Surrogate-model predictions

ML-HSE06 gives the F_S-Re_Mo associate in 2H-MoS2 (remark: shallow levels aren't counted) a trap level E_t − E_v (0/1-) of 1.39 eV.
ML-HSE06 predicts that the Li_Zr-P_Zr associate in monoclinic ZrO2 [P21/c] (remark: shallow levels aren't counted) has a trap level E_t − E_v (2+/1+) of 0.62 eV.
ML-HSE06 gives Cl on N's site next to interstitial C in wurtzite AlN [P63mc] (remark: shallow levels aren't counted) a trap level E_t − E_v (4+/2+) of 0.84 eV.
ML-estimated HSE06 predicts that the Ni_Hf-F_i associate in monoclinic HfO2 [P21/c] (remark: shallow levels aren't counted) has a trap level E_t − E_v (3-/4-) of 5.33 eV.
estimated HSE06 predicts that the In_Al-W_Al associate in theta-Al2O3 (remark: shallow levels aren't counted) has a trap level E_t − E_v (1-/2-) of 6.42 eV.
estimated HSE06 gives the B_C-Cl_i associate in 4H-SiC (remark: shallow levels aren't counted) a trap level E_t − E_v (1+/0) of 0.66 eV.
surrogate HSE06 predicts that the Y_Ga-V_O associate in monoclinic Ga2O3 (remark: shallow levels aren't counted) has a trap level E_t − E_v (2+/0) of 2.87 eV.
ML-estimated HSE06 predicts that the Fe_Si-Cr_i associate in Si-I (remark: shallow levels aren't counted) has a trap level E_t − E_v (2+/1+) of 0.06 eV.
surrogate HSE06 gives the Sc_Si-H_i associate in α-quartz SiO2 [P3221] (remark: shallow levels aren't counted) a trap level E_t − E_v (1+/0) of 0.52 eV.
ML-predicted HSE06 predicts that the Cl_N-Be_i associate in wurtzite GaN (remark: shallow levels aren't counted) has a trap level E_t − E_v (4+/2+) of 2.02 eV.
ML-estimated HSE06 gives the P_O-Y_La associate in hexagonal La2O3 [P-3m1] (remark: shallow levels aren't counted) a trap level E_t − E_v (3+/1+) of 2.46 eV.
surrogate HSE06 gives the Ta_Hf-Ti_Hf associate in monoclinic ZrHfO4 [Pc] (alloy with ordered site occupancy) (remark: shallow levels aren't counted) a trap level E_t − E_v (4-/5-) of 5.53 eV.